Machine-learning estimates:

MoC₈F₁₂S₄ (space group P-1) was studied in ML-HSE06, where its predicted band gap equals 1.6 eV.
Within ML-G0W0 with spin-orbit coupling, PrY₃Te₂O₄ (space group P-3m1) (remark: 4f levels left out) is found to have a predicted band gap of 1.9 eV.
Within ML-G0W0 with spin-orbit coupling, ZnSn₂SiO₅ (space group C2/m) is found to have a predicted band gap of 3.5 eV.
Within ML-HSE06, Ba₃HfSe₅ (barium hafnium selenide) (space group P4/ncc) is found to have a predicted band gap of 2.3 eV.
Within ML-HSE06, N₁₂H₂₄HgAm₂O₆ (space group C2/m) is found to have a predicted band gap of 2.8 eV.
Within ML-GW (G0W0@r²SCAN), (NO)(BF₄) (space group Pnma) is found to have a predicted band gap of 8.4 eV.
Within ML-HSE06, Ti₃Sn₁₀Bi₂Br₂₀ (titanium tin bismuth bromide) (space group C2/m) is found to have a predicted band gap of 1.3 eV.
Li₂AlF₅ (lithium aluminum fluoride) (space group P4/mmm) was studied in ML-DD-RSH-CAM with spin-orbit coupling, where its predicted band gap equals 11.3 eV.
Within ML-DD-RSH-CAM with spin-orbit coupling, BeB12C2 (space group R-3m) is found to have a predicted band gap of 2.3 eV.
Within ML-HSE06, Sr₇SnMg₁₆F₄₈ (strontium tin magnesium fluoride) (space group Cm) is found to have a predicted band gap of 5.8 eV.
Within ML-HSE06, AlInSe₅ (aluminum indium selenide) (space group Imma) is found to have a predicted band gap of 1.1 eV.
Nd₂Hg₂SbAsO₂ (space group P2/m) was studied in ML-HSE06 (remark: 4f levels left out), where its predicted band gap equals 0.6 eV.
Sr₆Ga₃Ni₃Sn₂Bi (space group Pnma) was studied in ML-HSE06, where its predicted band gap equals 0.0 eV.
RuSi (ruthenium silicide) (space group P2₁3) was studied in ML-GW (G0W0@HSE06), where its predicted band gap equals 0.5 eV.
K₂IrH₂F₈ (space group P2₁/c) was studied in ML-GW (G0W0@r²SCAN), where its predicted band gap equals 4.1 eV.
Pr7GaTa8O32 (space group I-4) was studied in ML-HSE06 (remark: 4f levels left out), where its predicted band gap equals 5.7 eV.
Within ML-HSE06, Cs₂TiOF₄ (space group Cmcm) is found to have a predicted band gap of 6.4 eV.
Within ML-GW (G0W0@r²SCAN), La2O2S (space group P-3m1) is found to have a predicted band gap of 4.7 eV.
Na₂Sr₃Ag₂₂F₄₀ (sodium strontium silver fluoride) (space group P2/c) was studied in ML-HSE06, where its predicted band gap equals 0.1 eV.
Within ML-HSE06, PbPO₄ (space group Pna2₁) is found to have a predicted band gap of 3.1 eV.
Within ML-HSE06, SrMgW₂N₄ (strontium magnesium tungsten nitride) (space group P-3m1) is found to have a predicted band gap of 0.7 eV.
NaNiC4 (space group P-3m1) was studied in ML-HSE06, where its predicted band gap equals 0.0 eV.
Ti(SeN2)2 (space group R-3) was studied in ML-HSE06, where its predicted band gap equals 1.6 eV.
Rb4V2O7 (space group P4122) was studied in ML-HSE06, where its predicted band gap equals 5.1 eV.